Estimated by a model fitted to DFT

Formula	Theory	Remark	Result
film of hexagonal ruthenium(0001) on tetragonal tin dioxide (110)	surrogate r2SCAN+rVV10	this method failed a lab check: work of separation	work of interfacial separation 1.9 J m⁻²
film of cubic YPd₃(100) on hexagonal lutetium(101̄0)	surrogate r2SCAN+rVV10	-	work of interfacial separation 4.3 J m⁻²
Pm-3m TiTc(100) on Fm-3m CoSi2(110)	surrogate r2SCAN+rVV10	-	work of interfacial separation 4.7 J m⁻²
film of orthorhombic yttrium monosilicide (111) on cubic CoGa(111)	surrogate r2SCAN+rVV10	-	work of interfacial separation 3.5 J m⁻²
film of cubic rhodium(100) on tetragonal bismuth oxyselenide (112)	surrogate r2SCAN+rVV10	this method failed a lab check: work of separation	work of interfacial separation 2.1 J m⁻²
film of rhombohedral bismuth(0001) on cubic chromium(100)	surrogate r2SCAN+rVV10	-	work of interfacial separation 1.5 J m⁻²
film of orthorhombic dinickel silicide (001) on orthorhombic potassium trisulfide (100)	surrogate r2SCAN+rVV10	this method failed a lab check: work of separation	work of interfacial separation 1.8 J m⁻²
interface between nickel monoaluminide (110) and Ti-ended lead titanate (100) (tetragonal perovskite structure)	surrogate r2SCAN+rVV10	this method failed a lab check: a work of adhesion's change between two substrates	work of separation (WoS) 1.6 J m⁻²